{"compound": "ZnIn2Te2O2", "space_group": "C2", "method": "ML-HSE", "electronic permittivity": 6.97}